Machine-learning estimates for real and hypothetical materials (not first-principles results).

Calculations on LiCeMg2F8 (space group I422) with ML-r2SCAN+U yield a conduction-band effective mass parallel to the ab plane of 46 mₑ.

With ML-r2SCAN, we obtain for LaCu3(OH)6Cl3 (space group P-3m1, No. 164) a conduction-band effective mass parallel to the ab plane of 16.8 mₑ.

With ML-r2SCAN+rVV10, we obtain for Cs2SI5Br (space group I4mm, No. 107) a conduction-band effective mass parallel to the ab plane of 0.36 mₑ.

With ML-r2SCAN+U, we obtain for Ra2UZrO6 (space group I4/mmm, No. 139) a conduction-band effective mass parallel to the ab plane of 3.2 mₑ.

With ML-r2SCAN+rVV10, we obtain for ordered Mg0.2Hg0.8Te (space group I-4m2, No. 119) a conduction-band effective mass parallel to the ab plane of 0.036 mₑ.

With ML-r2SCAN, we obtain for Tl3YAs2O6 (space group P-3m1, No. 164) a conduction-band effective mass parallel to the ab plane of 0.62 mₑ.

With ML-r2SCAN, we obtain for Bi3Co(CN)6 (space group P-31m) a conduction-band effective mass parallel to the ab plane of 0.78 mₑ.

Calculations on Rb2Sc4Se7 (space group P-31m, No. 162) with ML-r2SCAN yield a conduction-band effective mass parallel to the ab plane of 0.75 mₑ.

Calculations on Rb6In2Fe3RhO12 (space group P-3m1, No. 164) with ML-r2SCAN yield a conduction-band effective mass parallel to the ab plane of 4.0 mₑ.

Calculations on SmScIn2O6 (space group P-4m2, No. 115) with ML-r2SCAN yield a conduction-band effective mass parallel to the ab plane of 0.39 mₑ.

With ML-r2SCAN+U, we obtain for TaCrHfO6 (space group P4_2nm, No. 102) a conduction-band effective mass parallel to the ab plane of 1.82 mₑ.

With ML-r2SCAN, we obtain for KCO (space group I4/mmm) a conduction-band effective mass parallel to the ab plane of 0.65 mₑ.

Calculations on K3B6O10Cl (space group R3m) with ML-r2SCAN yield a conduction-band effective mass parallel to the ab plane of 0.59 mₑ.

Calculations on Tb2SiGeO7 (space group P4_12_12, No. 92) with ML-r2SCAN yield a conduction-band effective mass parallel to the ab plane of 0.49 mₑ.

Calculations on Ge(MoO4)2 (space group R3) with ML-r2SCAN yield a conduction-band effective mass parallel to the ab plane of 2.55 mₑ.

Calculations on BaPrAlTiO6 (space group P4mm, No. 99) with ML-r2SCAN yield a conduction-band effective mass parallel to the ab plane of 0.79 mₑ.